Estimates from a network trained on simulations for materials that may not exist (not calculations):

We ran ML-r²SCAN on amorphous Si32Ge23In45 (remark: a learned potential made the glass) and found that its DC dielectric constant is 23.8.

When amorphous Hf60Ta29Al6Zr5 oxide is calculated with ML-r2SCAN+rVV10 (remark: a learned potential made the glass), the formation energy E_f is -3.49 eV per atom.

When a pair of Sr_Sn and Sn_Sr antisite defects in SrSn(PO4)2 [No. 12] (charge: 0) is calculated with ML-r²SCAN, the site-exchange energy for two neighboring atoms is 5.04 eV.

When an orthorhombic RuGa2(010)/trigonal SiO2(10-11) heterostructure, fit 2 is calculated with ML-r2SCAN+rVV10 with HSE06 band edges, the valence band offset ΔEv (positive if lower in SiO2) is 4.37 eV.

We ran ML-r²SCAN on the (010) Lu6Fe2Si6B2H3 surface [No. 65] and found that its specific surface energy is 1.28 J/m2.

When a dilute Au solute in Pd [Fm-3m] is calculated with ML-r²SCAN, the solution energy E_sol (elemental solute reference) is -0.13 eV.

When substitutional vanadium on the Ga site in BaY2O(GaO3)2 [No. 155] is calculated with ML-HSE (remark: further charges may be stable), the acceptor level (0/-1) above Ev is 4.83 eV.

We ran ML-r2SCAN+rVV10 on BaCa3Sc8Te16 [No. 7] (T = 300 K) and found that its monoisotopic lattice thermal conductivity is 0.99 W m-1 K-1.

When a rhombohedral GeTe(11-20)/orthorhombic Bi2TeO6(010) heterostructure is calculated with ML-r2SCAN+rVV10 with HSE06 band edges, the valence band offset ΔEv (positive if lower in Bi2TeO6) is 2.75 eV.

When the Ba0.5Pb0.5Sn0.75Ti0.25O3/KTaO3 interface, coherently strained to (001)-oriented SrHf0.25Sn0.75O3 is calculated with an ML model of a dielectric-dependent hybrid with spin–orbit coupling (remark: this method failed a lab check), the valence band offset ΔEv (positive if lower in KTaO3) is 0.25 eV.

We ran ML-r²SCAN on the (331) MgZrRhIn surface [No. 216] and found that its IP is 3.87 eV.

We ran ML-r²SCAN on ZnAlGdOF6 [Pnma] and found that its K0 is 115 GPa.

When N on P's site in Ca2Al5P5 [Pnma] is calculated with ML-r2SCAN+rVV10 with HSE06 band edges (remark: further charges may be stable), the acceptor level (0/-1) above Ev is 0.99 eV.

When KPu2TlBr12 [No. 12] is calculated with ML-r2SCAN+rVV10, the hole effective mass mh* is 4.2 m0.

When Ni2GaAlS5 [No. 81] is calculated with ML-r²SCAN, the direction-averaged phonon thermal conductivity of the isotopically pure crystal at 300 K from the Boltzmann transport equation with r2SCAN is 11.2 W m-1 K-1.

We ran ML-r²SCAN on Cu2ZnRuO6 [R3m] and found that its shear modulus μ is 62 GPa.

When a-Te0.56Al0.44OxNy (N/(N+O) = 0.12) is calculated with ML-r²SCAN (remark: a learned potential made the glass), the energy of formation is -1.98 eV per atom.

When Ca on Hg's site in Ag2HgSnS4 [Pc] is calculated with ML-HSE (remark: further charges may be stable), the donor level (+1/0) above Ev is 0.01 eV.

We ran ML-r²SCAN on the (0001) CaPbO3 surface [No. 148] and found that its IP is 4.67 eV.

We ran ML-r2SCAN+rVV10 on orthorhombic Cu2SnTe3(010) on top of C-type Lu2Si2O7(010) (remark: this method failed a lab check) and found that its work of separation W_sep is 0.55 J/m2.

When SnS3 [No. 113] is calculated with ML-r2SCAN+rVV10, the formation energy from the elements is -0.25 eV per atom.

We ran ML-r2SCAN+rVV10 on the (112) Y5Ge3N surface [No. 140] and found that its work function Φ is 2.53 eV.

When RaLaO2Cl [P4mm] is calculated with ML-r2SCAN+rVV10, the hole effective mass mh* is 2.41 m0.

When a-Hf0.77Mg0.23O1.77 is calculated with ML-r²SCAN (remark: a learned potential made the glass), the DC dielectric constant is 17.9.

When Sc4Al2O9 [No. 14] is calculated with ML-r²SCAN, the r2SCAN electronic dielectric constant is 3.75.

We ran ML-r2SCAN+U on NbV2S4 [No. 6] and found that its K0 is 79 GPa.

When BaMg3Si4O12 [No. 5] is calculated with ML-HSE, the predicted Eg is 6.49 eV.

We ran an ML model of the study of a defect (r2SCAN, against HSE06's band edges) on a missing O atom in CaTiO3 [No. 194] (remark: further charges may be stable) and found that its defect formation energy E_f (EF at midgap, most favorable chemical potentials) is -2.58 eV.

We ran ML-HSE on substitutional N on the O site in Y3O4Br [No. 63] (remark: further charges may be stable) and found that its acceptor level (0/-1) above Ev is 2.36 eV.

When the Cr(110)/CoSi(001) (FeSi type) interface is calculated with ML-r2SCAN+rVV10 (remark: this method failed a lab check), the work of separation W_sep is 4.06 J/m2.

We ran ML-r²SCAN on the (01-18) TlRhSe2 surface [No. 166] and found that its work function Φ is 4.58 eV.

When the (31-1) Zr32N43 surface [No. 12] is calculated with ML-r²SCAN, the energy of adsorption of OOH (r²SCAN meta-GGA) is 2.84 eV.